Machine-learning estimates, not calculations

With surrogate HSE06, we obtain for Re<sub>i</sub> diffusion in cubic indium(III) phosphide (space group F-43m) (zinc-blende, q = +1) a migration barrier of 1.26 eV. With surrogate HSE06, we obtain for Ca on Si's site next to interstitial K in alpha-quartz SiO2 (space group P3221) an E<sub>b</sub> (Ca<sub>Si</sub> (q = 0) + K<sub>i</sub> (q = +1) ⇌ (Ca<sub>Si</sub>–K<sub>i</sub>) (q = +1), positive means attraction) of 1.56 eV. With ML-HSE06, we obtain for Hf on Si's site next to In on Si's site in β-Si3N4 (space group P63/m) an E<sub>b</sub> (neutral pair from neutral constituents, positive means attraction) of 0.08 eV. Calculations on Ni on Hf's site next to a vacancy of Hf in monoclinic HfO2 (space group P21/c) with ML-predicted HSE06 yield an E<sub>b</sub> (neutral pair from neutral constituents, positive means attraction) of 0.94 eV. Calculations on Ga<sub>i</sub> diffusion in hexagonal tungsten diselenide (space group P6<sub>3</sub>/mmc) (bulk 2H, q = 0) with ML-r2SCAN yield a migration barrier of 1.35 eV. Calculations on the Cd<sub>In</sub>-Nb<sub>In</sub> associate in c-indium(III) oxide with ML-HSE06 (remark: shallow levels aren't counted) yield an ε(+2/+1) − E<sub>v</sub> of 0.13 eV. Calculations on the B<sub>Zr</sub>-v<sub>O</sub> associate in monoclinic HZO (space group Pc) (ordered alloy) with ML-predicted HSE06 (remark: shallow levels aren't counted) yield an ε(-2/-3) − E<sub>v</sub> of 5.23 eV. With surrogate HSE06, we obtain for the Fe<sub>Al</sub>-Mn<sub>Al</sub> associate in θ-aluminum oxide (space group C2/m) an E<sub>b</sub> (Fe<sub>Al</sub> (q = 0) + Mn<sub>Al</sub> (q = -1) ⇌ (Fe<sub>Al</sub>–Mn<sub>Al</sub>) (q = -1), positive means attraction) of 0.28 eV. With surrogate HSE06, we obtain for C on O's site next to interstitial F in β-Ga2O3 (space group C2/m) an E<sub>b</sub> (C<sub>O</sub> (q = +2) + F<sub>i</sub> (q = -1) ⇌ (C<sub>O</sub>–F<sub>i</sub>) (q = +1), positive means attraction) of 1.66 eV. With ML-predicted HSE06, we obtain for the Ti<sub>La</sub>-O<sub>i</sub> associate in hexagonal lanthana (space group P-3m1) an E<sub>b</sub> (Ti<sub>La</sub> (q = -1) + O<sub>i</sub> (q = -2) ⇌ (Ti<sub>La</sub>–O<sub>i</sub>) (q = -3), positive means attraction) of 0.45 eV. With ML-HSE06, we obtain for Ga on Si's site next to Zr on Hf's site in HfSiO4 (space group I41/amd) an E<sub>b</sub> (Fermi energy at the conduction band edge, positive means attraction) of -0.33 eV. With surrogate r2SCAN, we obtain for Cr migration by the interstitial mechanism in SiC (space group F-43m) (3C, charge 0) a migration barrier of 3.05 eV. Calculations on the P<sub>C</sub>-H<sub>i</sub> associate in diamond (carbon) with estimated HSE06 (remark: shallow levels aren't counted) yield an ε(+1/0) − E<sub>v</sub> of 2.22 eV. Calculations on the Lu<sub>Ga</sub>-Sr<sub>Ga</sub> associate in wurtzite gallium(III) nitride with ML-predicted HSE06 (remark: shallow levels aren't counted) yield an E<sub>c</sub> − ε(+1/0) of 2.9 eV. Calculations on the Mn<sub>Al</sub>-N<sub>i</sub> associate in wurtzite aluminum nitride (space group P6<sub>3</sub>mc) with ML-HSE06 yield an E<sub>b</sub> (Mn<sub>Al</sub> (q = +1) + N<sub>i</sub> (q = +1) ⇌ (Mn<sub>Al</sub>–N<sub>i</sub>) (q = +2), positive means attraction) of 0.35 eV. With ML-estimated r2SCAN, we obtain for Sb migration by the interstitial mechanism in MgO (space group Fm-3m) (rock-salt, charge +3) a migration barrier of 2.13 eV. With surrogate HSE06, we obtain for the Ba<sub>Ti</sub>-Na<sub>i</sub> associate in anatase (titania) (remark: shallow levels aren't counted) an ε(+2/+1) − E<sub>v</sub> of 0.86 eV. Calculations on interstitial Li next to interstitial N in diamond-cubic Ge (space group Fd-3m) with surrogate HSE06 yield an E<sub>b</sub> (Fermi energy at the conduction band edge, positive means attraction) of 1.05 eV. With ML-HSE06, we obtain for the B<sub>Ga</sub>-N<sub>P</sub> associate in zinc-blende gallium(III) phosphide an E<sub>b</sub> (neutral pair from neutral constituents, positive means attraction) of -0.33 eV. Calculations on the As<sub>B</sub>-Te<sub>As</sub> associate in cubic boron arsenide with estimated HSE06 (remark: shallow levels aren't counted) yield an ε(+2/+1) − E<sub>v</sub> of 0.33 eV. Calculations on Fe migration by the vacancy mechanism in ZrO2 (space group P21/c) (monoclinic, on Zr's site, paired with a vacancy of Zr, charge 0) with ML-predicted HSE06 yield a migration barrier of 3 eV. Calculations on the W<sub>Ge</sub>-v<sub>O</sub> associate in alpha-quartz germania (space group P3<sub>1</sub>21) with surrogate HSE06 yield an E<sub>b</sub> (neutral pair from neutral constituents, positive means attraction) of 0.59 eV. Calculations on the Zn<sub>Be</sub>-H<sub>i</sub> associate in wurtzite beryllia with ML-estimated HSE06 yield an E<sub>b</sub> (Zn<sub>Be</sub> (q = -2) + H<sub>i</sub> (q = -1) ⇌ (Zn<sub>Be</sub>–H<sub>i</sub>) (q = -3), positive means attraction) of -0.45 eV. With ML-estimated HSE06, we obtain for the B<sub>Si</sub>-Y<sub>Si</sub> associate in sinoite (disilicon dinitride oxide) (remark: shallow levels aren't counted) an ε(0/-1) − E<sub>v</sub> of 1.44 eV. With ML-estimated r2SCAN, we obtain for La<sub>i</sub> diffusion in cubic zinc telluride (space group F-43m) (zinc-blende, q = +3) a migration barrier of 1.29 eV. With ML-estimated HSE06, we obtain for the O<sub>F</sub>-Cr<sub>i</sub> associate in fluorite calcium fluoride an E<sub>b</sub> (Fermi energy at mid-gap, positive means attraction) of 1.37 eV. With ML-estimated HSE06, we obtain for interstitial B next to interstitial Ni in BN (space group F-43m) an E<sub>b</sub> (neutral pair from neutral constituents, positive means attraction) of 2.12 eV. With ML-HSE06, we obtain for the Li<sub>Sc</sub>-Mn<sub>i</sub> associate in cubic scandia (space group Ia-3) (remark: shallow levels aren't counted) an ε(+2/+1) − E<sub>v</sub> of 1.49 eV. With estimated r2SCAN, we obtain for Cr<sub>i</sub> diffusion in orthorhombic yttrium trifluoride (space group Pnma) (orthorhombic, q = +2) a migration barrier of 1.55 eV. With ML-estimated HSE06, we obtain for the F<sub>As</sub>-Zn<sub>Ga</sub> associate in zinc-blende gallium(III) arsenide an E<sub>b</sub> (F<sub>As</sub> (q = +2) + Zn<sub>Ga</sub> (q = -1) ⇌ (F<sub>As</sub>–Zn<sub>Ga</sub>) (q = +1), positive means attraction) of 1.11 eV. With ML-estimated r2SCAN, we obtain for F<sub>i</sub> diffusion in tetragonal STO (space group I4/mcm) (tetragonal, q = -1) a migration barrier of 1.01 eV. With ML-r2SCAN, we obtain for vacancy-assisted diffusion of substitutional Sn on Ga sites in cubic gallium antimonide (space group F-43m) (zinc-blende, q = 0) a migration barrier of 1.68 eV.